Values estimated by a neural network for possibly hypothetical materials (not calculations).

Within ML-r2SCAN+rVV10, BiLaSe3(001) (P21/m) is found to have a direction-averaged surface stress (tensile positive) of 0.22 N/m.
AgAu2Sn6(100) (C2/m) was studied in ML-r²SCAN, where its direction-averaged surface stress (tensile positive) equals 0.54 N/m.
Pd2TiSi(010) (Cmcm) was studied in ML-r²SCAN, where its direction-averaged surface stress (tensile positive) equals 1.80 N/m.
BaTl2ZnF10(111) (Pbam) was studied in ML-r²SCAN, where its direction-averaged surface stress (tensile positive) equals 0.84 N/m.
The (101) surface of SrTh2Ag2 (I4/mmm) was studied in ML-r²SCAN, where its direction-averaged surface stress (tensile positive) equals 0.86 N/m.
The (2-1-12) surface of Na2Sc6S9 (P-31m) was studied in ML-r²SCAN, where its direction-averaged surface stress (tensile positive) equals 0.59 N/m.
NiIrMgGa(331) (F-43m) was studied in ML-r²SCAN, where its direction-averaged surface stress (tensile positive) equals 2.87 N/m.
Within ML-r2SCAN+rVV10, PbBrCl(101) (Pnma) is found to have a direction-averaged surface stress (tensile positive) of 0.30 N/m.
Within ML-r²SCAN, Hf6Ga2C(111) (Fm-3m) is found to have a direction-averaged surface stress (tensile positive) of 1.66 N/m.
Within ML-r²SCAN, the (001) surface of BaCa2Si2O7 (C2/c) is found to have a direction-averaged surface stress (tensile positive) of 0.48 N/m.
The (001) surface of Hf8GaC4 (I4/m) was studied in ML-r²SCAN, where its direction-averaged surface stress (tensile positive) equals 1.47 N/m.
Within ML-r²SCAN, CdGe2O5(11-2) (P21/c) is found to have a direction-averaged surface stress (tensile positive) of 1.37 N/m.
Within ML-r²SCAN, the (001) surface of Zr4FeP (P4/mcc) is found to have a direction-averaged surface stress (tensile positive) of 0.91 N/m.
NiRu4(121) (I4/m) was studied in ML-r²SCAN, where its direction-averaged surface stress (tensile positive) equals 3.18 N/m.
The (311) surface of Co2CuGa (Fm-3m) was studied in ML-r²SCAN, where its direction-averaged surface stress (tensile positive) equals 1.61 N/m.
Within ML-r²SCAN, CuMg31Ti7NbN32(100) (P1) is found to have a direction-averaged surface stress (tensile positive) of 1.50 N/m.
The (11-20) surface of CuMo6S8 (R-3) was studied in ML-r²SCAN, where its direction-averaged surface stress (tensile positive) equals 0.11 N/m.
Within ML-r²SCAN, TiGeSi(103) (P4/nmm) is found to have a direction-averaged surface stress (tensile positive) of 1.70 N/m.
Cd3MgS4(110) (P-43m) was studied in ML-r2SCAN+rVV10, where its direction-averaged surface stress (tensile positive) equals 0.11 N/m.
Within ML-r2SCAN+rVV10, YAgOS(10-14) (R-3m) is found to have a direction-averaged surface stress (tensile positive) of 1.23 N/m.
Within ML-r²SCAN, W2C(010) (Pnnm) is found to have a direction-averaged surface stress (tensile positive) of 2.08 N/m.
Within ML-r²SCAN, Sr7In4FeSi5(011) (P1) is found to have a direction-averaged surface stress (tensile positive) of 0.37 N/m.
The (100) surface of Rb2Ba11Hf3S6O17 (C2/c) was studied in ML-r²SCAN, where its direction-averaged surface stress (tensile positive) equals 0.47 N/m.
Within ML-r2SCAN+rVV10, Li2MgSiTe4(001) (I-42m) is found to have a direction-averaged surface stress (tensile positive) of 0.08 N/m.